Estimates, from a fitted model

ML-estimated Debye characteristic temperature (Zr0.74Mo0.26B2): 806 K

ML-estimated band gap (Mn0.97Co0.03Te): 2.6 electron volts

ML-estimated bulk modulus (TmAs5): 60 GPa

ML-estimated highest optical mode frequency (Mn3Ni2O8): 80.5 meV

ML-estimated Young's modulus (Ti2V2O3N): 264 gigapascals

ML-estimated melting temperature T_m (tantalum tetraiodide): 622 kelvins

ML-estimated formation enthalpy (CdCu2H14W2O16): -1.3 eV/atom

ML-estimated volume per atom (GdFe16): 12.99 Å³

ML-estimated thermal conductivity (Rb2TiTeO6): 3.4 W/(m K)

ML-estimated formation enthalpy (NaCe): 0.11 eV/atom

ML-estimated melting temperature T_m (Er4Si11): 1595 kelvins

ML-estimated band gap (LiDyS2): 3.4 electron volts